Machine-learning estimates, not calculations

crystal & method & remark & work of separation [J/m²] \\
\hline
face-centered cubic Pt(100)/cubic perovskite KTaO₃(100) & ML-estimated r2SCAN+rVV10 & this method failed a lab check: work of separation & 0.65 \\
hexagonal Mg(0001)/monoclinic Ir₄Si₅(100) & ML-estimated r2SCAN+rVV10 & - & 2.09 \\
Fm-3m Rh2P(111) on F-43m SiGe(110) & ML-estimated r2SCAN+rVV10 & this method failed a lab check: work of separation & 2.53 \\
full-Heusler Co₂MnSn(111)/tetragonal Hf₂Si(211) & ML-estimated r2SCAN+rVV10 & - & 4.45 \\
Fm-3m NbN(100) on F-43m TbNiSb(100) & ML-estimated r2SCAN+rVV10 & this method failed a lab check: work of separation & 1.87 \\
Nb(110) on Hf-ended HfB2(0001) (aluminium diboride structure) & ML-estimated r2SCAN+rVV10 & this method has passed no lab check, and failed one on pairs that react & 4.66 \\
Fm-3m Au(100) on Fm-3m Co2FeAl(111) & ML-estimated r2SCAN+rVV10 & - & 3.26 \\
cubic Co₂MnGa(100)/orthorhombic ZnSb(010) & ML-estimated r2SCAN+rVV10 & this method failed a lab check: work of separation & 2.49 \\
trigonal CaMg₂Sb₂(0001)/orthorhombic Bi₂O₂S(021) & ML-estimated r2SCAN+rVV10 & - & 0.93 \\
cubic MgAg(110)/face-centered cubic Pt(110) & ML-estimated r2SCAN+rVV10 & - & 3.74 \\
I4/mmm WSi2(001) on Pnnm CaCl2(100) & ML-estimated r2SCAN+rVV10 & this method failed a lab check: work of separation & 0.45 \\
monoclinic TiS₃(001)/B3 BeTe(110) & ML-estimated r2SCAN+rVV10 & - & 0.21 \\